Learned estimates of DFT results for real and hypothetical materials (not simulated directly)

Calculations on Mn2CrTaO6 (space group R3, rhombohedral) with ML-r2SCAN+U (remark: without LO-TO splitting) yield a top zone-centre optical mode of 769 1/cm. Calculations on Pb7SiSn8Te16 (space group Cm) with ML-HSEsol yield an estimated E_gap of 0.35 eV.